To the reader: each result here is what a machine-learned model estimates the named functional would give, not a calculation or measurement. Some random noise has been added.

Modelling the interface between Ru (0001) and HfO2 (001) (baddeleyite type) containing 8.8e14 atoms/cm² of hydrogen (remark: this method failed a lab check: a work of adhesion's change between two substrates) with ML-estimated r2SCAN+rVV10, one finds that the work of separation is about 1.1 J/m2.
Based on ML-estimated hybrid DFT (HSE06), the binding energy (neutral defects, energy released on pairing) for Cl on O's site next to interstitial Hf in hexagonal La2O3 (P-3m1) is estimated at -0.2 eV.
Using ML-estimated DFT (r2SCAN), we find that the interfacial segregation energy for boron on a host lattice site at the junction of TaGe2 and Ge (110) (remark: an idealized interface) is 0.0 eV.
The interfacial segregation energy for substitutional beryllium at the LaCu2/Si (001) interface (remark: an idealized interface), according to ML-estimated DFT (r2SCAN), is -2.3 eV.
Question: For Fe (110) deposited over boron at a coverage of 0.56 ML on monoclinic tungsten trioxide-structured WO3 (001) (remark: not checked against measurements), what is the interfacial work of separation (both surfaces relaxed, impurity retained by the one that binds it more strongly) in ML-estimated DFT (r2SCAN)? Answer: about 0.9 J/m2.
Note on sodium replacing silicon neighboring ruthenium replacing silicon in sinoite (Si₂N₂O): complex binding energy (isolated defects minus complex) for neutral defects with ML-estimated hybrid DFT (HSE06) is 3.0 eV.
The interfacial segregation energy that ML-estimated DFT (r2SCAN) assigns to one selenium atom in place of a host Si atom sitting between the Co (hcp) film and the Si (001) surface (remark: an idealized interface) is about -1.7 eV.
For one nickel atom in an interstitial position in the interfacial region of TiGe2/SiGe (001) (remark: an idealized interface), the solute segregation energy (energy with the dopant at its preferred interface site less that with it in the semiconductor) expected from ML-estimated DFT (r2SCAN) is -2.1 eV.
For a system consisting of the PAsV complex in α-germanium, the ML-estimated hybrid DFT (HSE06) total binding energy (fully separated minus clustered, neutral charge states throughout) is 3.07 eV.
Density functional theory with ML-estimated hybrid DFT (HSE06) puts the association energy (neutral defects, energy cost of separating the pair) for the S_{Sb}-Si_{Sb} associate in zincblende GaSb (F-43m) at 0.6 eV.
The ML-estimated hybrid DFT (HSE06) number for the E_b (neutral defects, energy cost of separating the pair) of Hf_Si–In_Si in diamond cubic silicon is 1.0 eV.
Using ML-estimated DFT (r2SCAN), we find that the segregation energy per dopant atom for the Co/Si (001) heterointerface hosting the Cr_i defect (remark: an idealized interface) is about -2.3 eV.
What does ML-estimated hybrid DFT (HSE06) give for the pair binding energy (neutral pair from neutral constituents, energy cost of separating the pair) of fluorine in an interstitial position paired with ruthenium in an interstitial position in boron nitride (No. 216)? 4.52 eV.
Turning to Ni on Ge's site next to interstitial Pt in zinc-blende SiGe (F-43m, an ordered alloy), the ML-estimated hybrid DFT (HSE06) binding energy of the complex (neutral defects, > 0 is attractive) amounts to 1.5 eV.
With exchange and correlation described by ML-estimated DFT (r2SCAN), the segregation energy for the hafnium interstitial at the interface of ZrCu5 (relaxed from COD 1524372) on Si (111) (remark: an idealized interface) is -1.34 eV.
